Output of a DFT surrogate for real and hypothetical materials (not calculations).

[ML-DD-RSH-CAM] MgZn2S3 in Cc, interstitial Li (remark: further charges may be stable): transition level above valence band (+1/0) = 4.47 eV
[ML-r²SCAN+rVV10 with HSE06 band edges] InAl2Sb3 in Cc, point defect Sb_i (remark: further charges may be stable): transition level above valence band (+1/0) = 0.41 eV
[ML-DD-RSH-CAM] Ga35BN36 in P3m1, N vacancy (remark: further charges may be stable): transition level above valence band (+1/0) = 3.40 eV
[ML-r²SCAN with HSE06 band edges] α-boron suboxide, point defect N_O (remark: further charges may be stable): transition level above valence band (+1/0) = 0.28 eV
[ML-r²SCAN with HSE06 band edges] CrNb3O8 in P21/c, point defect Nb_i (remark: further charges may be stable): transition level above valence band (+1/0) = 0.92 eV
[ML-hybrid DFT (HSE06)] Cu2Be2GeO5 in Cc, O vacancy (remark: further charges may be stable): transition level above valence band (+1/0) = 0.35 eV
[ML-hybrid DFT (HSE06)] MgZnSn2As4 in I-4, Al on Zn's site (remark: further charges may be stable): transition level above valence band (+1/0) = 0.98 eV
[ML-hybrid DFT (HSE06)] MgHg2Se3 in Imm2, point defect La_Hg (remark: further charges may be stable): transition level above valence band (+1/0) = 0.97 eV